Machine-learning estimates, not calculations

[ML-estimated r²SCAN+rVV10] tantalum diantimonide (20-1) (C2/m) on top of YGe3 (021) (Cmcm): ideal work of separation (W_sep) = 1.3 J/m2
[ML-estimated r²SCAN+rVV10] gallium oxide (0001) (R-3c) on top of gallium phosphate (0001) (P3121): ideal work of separation (W_sep) = 2.7 J/m2
[ML-estimated r²SCAN+rVV10] trinickel silicide (110) (Pm-3m) on top of nickel (100) (Fm-3m): ideal work of separation (W_sep) = 4.9 J/m2
[ML-estimated r²SCAN+rVV10] niobium diarsenide (20-1) (C2/m) on top of titanium hydride (101) (I4/mmm): ideal work of separation (W_sep) = 2.1 J/m2
[ML-estimated r²SCAN+rVV10] hafnium diboride (0001) (P6/mmm) on top of zinc telluride (111)B (F-43m) (remark: this method failed a lab check: work of separation): ideal work of separation (W_sep) = 2.4 J/m2
[ML-estimated r²SCAN+rVV10] LaZn (100) (Pm-3m) on top of bismuth ruthenate (111) (Fd-3m): ideal work of separation (W_sep) = 4.9 J/m2
[ML-estimated r²SCAN+rVV10] tantalum nitride (100) (Fm-3m) on top of germanium telluride (11-20) (R3m) (remark: this method failed a lab check: work of separation): ideal work of separation (W_sep) = 1.2 J/m2
[ML-estimated r²SCAN+rVV10] rhodium (001)/V-terminated vanadium diboride (0001) (remark: this method has passed no lab check, and failed one on pairs that react): separation work = 6.7 J/m2
[ML-estimated r²SCAN+rVV10] LaGa2 (10-12) (P6/mmm) on top of ThGe (100) (Fm-3m): ideal work of separation (W_sep) = 1.7 J/m2
[ML-estimated r²SCAN+rVV10] LaRh2 (111) (Fd-3m) on top of rubidium fluoride (100) (Fm-3m) (remark: this method failed a lab check: work of separation): ideal work of separation (W_sep) = 0.6 J/m2
[ML-estimated r²SCAN+rVV10] lutetium oxide (110) (Ia-3) on top of lanthanum aluminate (11-20) (R-3c): ideal work of separation (W_sep) = 1.8 J/m2
[ML-estimated r²SCAN+rVV10] molybdenum trioxide (100) (Pnma) on top of CaGeN2 (001) (I-42d): ideal work of separation (W_sep) = 2.3 J/m2
[ML-estimated r²SCAN+rVV10] Fm-3m ThN(100) on Pnma NaMgF3(001) (remark: this method failed a lab check: work of separation): ideal work of separation (W_sep) = 0.8 J/m2
[ML-estimated r²SCAN+rVV10] Im-3m Li(110) on P63/mmc Co(10-10): ideal work of separation (W_sep) = 2.3 J/m2
[ML-estimated r²SCAN+rVV10] Pm-3m TiIr3(111) on P-3m1 CaO2H2(0001) (remark: this method failed a lab check: work of separation): ideal work of separation (W_sep) = 0.6 J/m2
[ML-estimated r²SCAN+rVV10] Ba3In2O6 (001) (I4/mmm) on top of ScPdSb (100) (F-43m): ideal work of separation (W_sep) = 0.8 J/m2
[ML-estimated r²SCAN+rVV10] dysprosium (10-10) (P63/mmc) on top of YZn (111) (Pm-3m): ideal work of separation (W_sep) = 2.3 J/m2
[ML-estimated r²SCAN+rVV10] Pm-3m Pd3Sn(111) on P42/mnm MoO2(101): ideal work of separation (W_sep) = 1.9 J/m2
[ML-estimated r²SCAN+rVV10] Y5Ge3 (0001) (P63/mcm) on top of titanium disilicide (010) (Fddd): ideal work of separation (W_sep) = 2.9 J/m2
[ML-estimated r²SCAN+rVV10] iron (110)/WSi-terminated pentatungsten trisilicide (110) (remark: this method has passed no lab check, and failed one on pairs that react): separation work = 4.9 J/m2
[ML-estimated r²SCAN+rVV10] yttrium hexaboride (110) (Pm-3m) on top of lanthanum scandate (100) (Pnma) (remark: this method failed a lab check: work of separation): ideal work of separation (W_sep) = 2.1 J/m2
[ML-estimated r²SCAN+rVV10] Co2FeAl (111) (Fm-3m) on top of tantalum digermanide (10-10) (P6222): ideal work of separation (W_sep) = 4 J/m2
[ML-estimated r²SCAN+rVV10] PtAl (110) (P213) on top of tellurium dioxide (110) (P41212) (remark: this method failed a lab check: work of separation): ideal work of separation (W_sep) = 1.5 J/m2
[ML-estimated r²SCAN+rVV10] P6/mmm BaAg5(0001) on P3121 GeO2(10-10) (remark: this method failed a lab check: work of separation): ideal work of separation (W_sep) = 2.6 J/m2
[ML-estimated r²SCAN+rVV10] xenon (100) (Fm-3m) on top of zinc diselenide (110) (Pa-3): ideal work of separation (W_sep) = 0.2 J/m2
[ML-estimated r²SCAN+rVV10] Zr5Si3 (10-11) (P63/mcm) on top of titanium disilicide (111) (Fddd): ideal work of separation (W_sep) = 3.1 J/m2
[ML-estimated r²SCAN+rVV10] copper(I) bromide (110) (F-43m) on top of ScAlN2 (110) (Pmc21) [wurtzite (10-10)]: ideal work of separation (W_sep) = 1 J/m2
[ML-estimated r²SCAN+rVV10] strontium oxide (100) (Fm-3m) on top of Ba2ZrS4 (001) (I4/mmm): ideal work of separation (W_sep) = 0.7 J/m2
[ML-estimated r²SCAN+rVV10] CoPt (001) (P4/mmm) on top of barium zincate (01-12) (P3121) (remark: this method failed a lab check: work of separation): ideal work of separation (W_sep) = 1.8 J/m2
[ML-estimated r²SCAN+rVV10] Fm-3m TiC(100) on Ccce AuSn4(010): ideal work of separation (W_sep) = 1.3 J/m2
[ML-estimated r²SCAN+rVV10] niobium monoxide (100) (Pm-3m) on top of AuSn4 (010) (Ccce): ideal work of separation (W_sep) = 2.1 J/m2
[ML-estimated r²SCAN+rVV10] tin dioxide (101) (P42/mnm) on top of bismuth vanadate (110) (C2/c): ideal work of separation (W_sep) = 1.2 J/m2